A fitted model's guesses for real and hypothetical materials (not calculations):

When AlHgLiS5Zn2 (space group P1) is calculated with ML-r2SCAN+rVV10, the formation enthalpy is -1.0 eV atom⁻¹.

We ran ML-r²SCAN on HfZr3Ir3Rh (space group P-3m1) and found that its formation enthalpy is -0.9 eV atom⁻¹.

We ran ML-r²SCAN on K2PbBr4 (space group Pbam) and found that its formation enthalpy is -1.6 eV atom⁻¹.

When As15CdGa7K14Na8 (space group Ibam) is calculated with ML-HSE, the formation enthalpy is -0.6 eV atom⁻¹.

We ran ML-r²SCAN on BiHfMoTa (space group I4/mmm) and found that its formation enthalpy is -0.1 eV atom⁻¹.

When Cl6Rb2Th (space group I-43d) is calculated with ML-r2SCAN+rVV10, the formation enthalpy is -2.5 eV atom⁻¹.

We ran ML-r²SCAN on CuO16Sr14Zn (space group Pmmm) and found that its formation enthalpy is -2.7 eV atom⁻¹.

We ran ML-GGA-PBEsol on CaAuZn5 (space group P4/m) and found that its formation enthalpy is -0.2 eV atom⁻¹.

We ran ML-r²SCAN on BaGe2Zr2 (space group I4/mmm) and found that its formation enthalpy is -0.7 eV atom⁻¹.

We ran ML-r²SCAN on ThCu2Al3 (space group P6/mmm) and found that its formation enthalpy is -0.4 eV atom⁻¹.

We ran ML-r2SCAN+U on Al2CoCuNiO10W (space group Pna21) and found that its formation enthalpy is -2.0 eV atom⁻¹.

We ran ML-r²SCAN on Al2Ni15V4 (space group Amm2) and found that its formation enthalpy is -0.3 eV atom⁻¹.